Surrogate-model predictions

We ran surrogate r2SCAN+rVV10 on the tetragonal W2B (001)/cubic LiF (100) interface (remark: this method failed a lab check: work of separation) and found that its W_sep is 0.68 J/m2.
We ran surrogate r2SCAN+rVV10 on P-4m2 AlInP2(112) [zincblende (110)] on Pmc21 AlGaN2(100) [wurtzite (11-20)] and found that its W_sep is 1.41 J/m2.
We ran surrogate r2SCAN+rVV10 on Rh(001) on BaWO4(101) (scheelite structure) (remark: this method failed a lab check: a work of adhesion's change between two substrates) and found that its W_sep is 0.86 J/m2.
When the rhombohedral NaLuS2 (10-14)/tetragonal AlInP2 (001) [zincblende (100)] interface is calculated with surrogate r2SCAN+rVV10, the W_sep is 0.93 J/m2.
We ran surrogate r2SCAN+rVV10 on the tetragonal NbP (101)/cubic TiN (100) interface and found that its W_sep is 1.4 J/m2.
When the hexagonal Hf3Al3C5 (0001)/hexagonal VB2 (10-12) interface is calculated with surrogate r2SCAN+rVV10, the W_sep is 3.28 J/m2.
When Fd-3m YNi2(111) on Pm-3m TmTl(111) is calculated with surrogate r2SCAN+rVV10, the W_sep is 3.1 J/m2.
When the cubic TbHg (100)/cubic CoSi2 (110) interface is calculated with surrogate r2SCAN+rVV10, the W_sep is 3.44 J/m2.
When the TiO2 (112) (I41/amd)/cubic CeO2 (110) interface is calculated with surrogate r2SCAN+rVV10, the W_sep is 0.65 J/m2.
We ran surrogate r2SCAN+rVV10 on the cubic Ir (110)/cubic CoSi2 (111) interface and found that its W_sep is 4.75 J/m2.
We ran surrogate r2SCAN+rVV10 on the rhombohedral Ba3As2O8 (0001)/orthorhombic CaNb2O6 (100) interface and found that its W_sep is 1.4 J/m2.
We ran surrogate r2SCAN+rVV10 on the orthorhombic Zr3AlN (021)/orthorhombic AgCd2GaS4 (100) interface (remark: this method failed a lab check: work of separation) and found that its W_sep is 2.38 J/m2.
When the cubic TmTl (100)/orthorhombic YScO3 (100) interface is calculated with surrogate r2SCAN+rVV10 (remark: this method failed a lab check: work of separation), the W_sep is 2.02 J/m2.
We ran surrogate r2SCAN+rVV10 on Fm-3m CoSi2(110) on P63/mmc Ti(0001) and found that its W_sep is 4.96 J/m2.
We ran surrogate r2SCAN+rVV10 on the orthorhombic NiGe (001)/cubic LaMg (100) interface and found that its W_sep is 2.9 J/m2.
We ran surrogate r2SCAN+rVV10 on the orthorhombic PtSi (011)/orthorhombic Cs2Se3 (110) interface (remark: this method failed a lab check: work of separation) and found that its W_sep is 0.83 J/m2.
We ran surrogate r2SCAN+rVV10 on the hexagonal Ta2AlC (0001)/cubic YPd3 (110) interface and found that its W_sep is 4.45 J/m2.
We ran surrogate r2SCAN+rVV10 on the orthorhombic Cs2S3 (010)/TiO2 (112) (I41/amd) interface and found that its W_sep is 0.37 J/m2.
When the hexagonal Tc (0001)/orthorhombic Pd3Te2 (010) interface is calculated with surrogate r2SCAN+rVV10, the W_sep is 3.01 J/m2.
We ran surrogate r2SCAN+rVV10 on the cubic TmAu (100)/orthorhombic Fe3Al2Si4 (010) interface and found that its W_sep is 3.32 J/m2.
We ran surrogate r2SCAN+rVV10 on I4/mcm Ni2B(211) on P63/mmc Ru(0001) and found that its W_sep is 4.83 J/m2.
We ran surrogate r2SCAN+rVV10 on R-3m PdCoO2(0001) on P63/mmc MnAs(10-10) and found that its W_sep is 3.18 J/m2.
We ran surrogate r2SCAN+rVV10 on the cubic Mo3Si (111)/cubic ThO2 (111) interface (remark: this method failed a lab check: work of separation) and found that its W_sep is 2.23 J/m2.
We ran surrogate r2SCAN+rVV10 on P-3m1 Ta2C(10-10) on Cmcm Zr3AlN(021) and found that its W_sep is 5.26 J/m2.
We ran surrogate r2SCAN+rVV10 on the cubic YPo (100)/tetragonal Sr4As2O (001) interface (remark: this method failed a lab check: work of separation) and found that its W_sep is 0.32 J/m2.
We ran surrogate r2SCAN+rVV10 on the cubic NbC (100)/cubic Pb (111) interface and found that its W_sep is 0.98 J/m2.
When the cubic Ni3Si (110)/rhombohedral SrZrN2 (10-14) interface is calculated with surrogate r2SCAN+rVV10 (remark: this method failed a lab check: work of separation), the W_sep is 2.93 J/m2.
When P-6m2 ZrTe(10-11) on I41/amd LuVO4(110) is calculated with surrogate r2SCAN+rVV10 (remark: this method failed a lab check: work of separation), the W_sep is 1.69 J/m2.
We ran surrogate r2SCAN+rVV10 on the orthorhombic SrSnO3 (010)/tetragonal CdGeAs2 (100) interface and found that its W_sep is 1.23 J/m2.
We ran surrogate r2SCAN+rVV10 on the monoclinic Ni3Sn4 (001)/tetragonal TaRu (110) interface and found that its W_sep is 3.33 J/m2.
We ran surrogate r2SCAN+rVV10 on P-31c Ti3O(0001) on Pm-3m YZn(110) and found that its W_sep is 3.15 J/m2.
When the trigonal SiTe2 (10-10)/tetragonal MoB (001) interface is calculated with surrogate r2SCAN+rVV10, the W_sep is 1.54 J/m2.